Surrogate-model predictions

ML-r2SCAN+rVV10 run on Al(001) on CaO(110) (rock salt structure) (remark: this method failed a lab check: a work of adhesion's change between two substrates) finished: work of separation = 1.82 J/m^2
ML-r2SCAN+rVV10 run on tetragonal Nb₄N₅(001) with a cubic TiRu(100) overlayer finished: work of separation = 4.99 J/m^2
ML-r2SCAN+rVV10 run on bcc Li(110) with a tetragonal TiAl(110) overlayer finished: work of separation = 1.75 J/m^2
ML-r2SCAN+rVV10 run on Cmcm Nb2B3(010) on Fm-3m NiSi2(110) finished: work of separation = 3.71 J/m^2
ML-r2SCAN+rVV10 run on monoclinic LuNbO₄(110) with a hexagonal NiSb(101̄0) overlayer (remark: this method failed a lab check: work of separation) finished: work of separation = 0.48 J/m^2
ML-r2SCAN+rVV10 run on cubic Ca(111) with a cubic FeCo(110) overlayer finished: work of separation = 2.62 J/m^2
ML-r2SCAN+rVV10 run on CrB-type NiB(111) with a fcc Pt(100) overlayer finished: work of separation = 4.33 J/m^2
ML-r2SCAN+rVV10 run on zircon-type HfSiO₄(100) with a hexagonal PtSn(101̄1) overlayer (remark: this method failed a lab check: work of separation) finished: work of separation = 0.77 J/m^2
ML-r2SCAN+rVV10 run on TiSi-ended Mn5Si3-type Ti₅Si₃(0001)–Sr(001) interface (remark: this method has passed no lab check, and failed one on pairs that react) finished: work of separation = 1.74 J/m^2
ML-r2SCAN+rVV10 run on tetragonal NbP(001) with a cubic Mo₃Si(110) overlayer finished: work of separation = 4.59 J/m^2
ML-r2SCAN+rVV10 run on perovskite YScO₃(100) with a zinc-blende BeTe(110) overlayer finished: work of separation = 1.66 J/m^2
ML-r2SCAN+rVV10 run on hexagonal GaN(112̄0) with a rhombohedral MoS₂(0001) overlayer finished: work of separation = 0.35 J/m^2